Compound & Symmetry & System & Functional & Remark & Result \\
\hline
LiBa2InS4 & P321 & - & ML-r2SCAN with spin–orbit coupling & - & linear spin-splitting coefficient for holes 0.0869 eV Å \\
CaRhMnGe2 & I-4m2 & - & ML-r²SCAN & - & 650 nm reflectance 48.1 % \\
Y3Ni3In & Cmcm & - & ML-r²SCAN & - & ⟨ε_2^inter⟩ (800–2500 nm) 39.1 \\
RbK2NaI4 & P2/m & - & ML-r2SCAN+rVV10 & - & zero-point energy correction 14.5 meV atom⁻¹ \\
CdInAsS & R3m & Sn replacing In & ML-r2SCAN+rVV10 with HSE06 band edges & further charges may be stable & (0/+) thermodynamic transition level below the conduction band edge 0.00 eV \\
Pb2NdLu3O8 & Pn-3m & calculated at 300 K & ML-r²SCAN & - & phonon thermal conductivity (κ_ph) 2.27 W/(m·K) \\
Ta12CdTe6Pb3S18 & Cm & - & ML-r²SCAN & - & inverse volume compressibility 52 GPa \\
Sr3Ag3Zn8 & Immm & - & ML-r²SCAN & - & ρ·λ 16.9 ×10⁻¹⁶ Ω m² \\
CsZn13 & Fm-3c & - & ML-r²SCAN & - & imaginary part of the interband dielectric function at 0.5 eV 36.4 \\
Y18Mg4Ge19Rh2 & P2_1 & - & ML-r²SCAN & - & imaginary part of the interband dielectric function at 1.25 eV 22.7 \\
K2HgGeS4 & I-42m & - & ML-r²SCAN & - & universal anisotropy index A^U 0.55 \\
Ca14BrCl3F24 & Pm & - & ML-r²SCAN & - & R (below E_g) 0.0482 \\
LaRh6GeSi3 & P-6m2 & - & ML-r²SCAN & - & mass per unit volume 9.2 g/cc \\
CoGaSeO6 & C2/c & - & ML-r2SCAN+U shifted to the HSE06 gap & - & birefringence (λ = 589 nm) 0.212 \\
VIr6Pt2 & P2_1/c & - & ML-r²SCAN & - & ρλ along the worst axis 11.8 ×10⁻¹⁶ Ω m² \\
CrRhO3 & R-3 & calculated at 300 K & ML-r2SCAN+U & - & phonon thermal conductivity (κ_ph) 51 W/(m·K) \\
Rb2KRhH6 & Cm & - & ML-r²SCAN & - & R (below E_g) 0.0676 \\
Ti5Ir4Pd & P4/mmm & - & ML-r²SCAN & probably metallic, and in good metals electrons carry most of the heat & amorphous limit of the lattice thermal conductivity 0.95 W/(m·K) \\
Sm6CoSb2 & P-62m & - & ML-r2SCAN+rVV10 & - & maximum plasma frequency 2.43 eV \\
SrYAsS & R3m & - & ML-r2SCAN+rVV10 and r2SCAN & - & binding energy of the hole polaron 35 meV \\
La5In2Ga & Pbam & - & ML-r²SCAN & - & imaginary part of the interband dielectric function at 1 eV 40.4 \\
C12H16AuS8 & P1 & - & ML-r2SCAN+rVV10 & - & maximum plasma frequency 1.25 eV \\
Ta3Ge2B2Pd8S2 & Cmmm & - & ML-r²SCAN & - & compressional wave velocity 4.50 km/s \\
CaScIn2 & Cmcm & - & ML-r²SCAN & - & imaginary part of the interband dielectric function at 0.5 eV 34.7 \\
Pd2NiSn & P2_1/m & - & ML-r²SCAN & - & unscreened intraband plasma energy 4.93 eV \\
Lu3Hf2Sc3In4O19 & R3c & - & ML-HSE & - & predicted E_g (direct) 4.48 eV \\
La8PTe4S3 & R-3m & - & ML-r2SCAN+rVV10 & - & Young's modulus E 95 GPa \\
Nb2CoTe6 & C2/m & - & ML-r2SCAN+rVV10 & - & elastic constant C33 96 GPa \\
Ca20Mg3ScIr12Au4 & Fm-3 & - & ML-r²SCAN & - & K/G 2.28 \\
palladium(IV) oxide & P4_2/mnm & neutral O vacancy, oxygen chemical potential at its upper limit & ML-r²SCAN & - & total magnetic moment change ΔM -0.01 μ_B \\
Ba4RhNbO8 & Cmmm & - & ML-r²SCAN & - & phonon band centre 280 cm⁻¹ \\
Nb(110)/rutile-structured RuO2(110) & - & - & ML-r2SCAN+rVV10 & - & equilibrium interfacial distance d_0 1.02 Å \\